Crystal, Space group, Method, R at λ = 550 nm [%]
Ti4VNi3, "P4/mmm, no. 123", ML-DFT-r2SCAN, 46.4
Hf12V3Cu2N10, Pmma, ML-DFT-r2SCAN, 49.9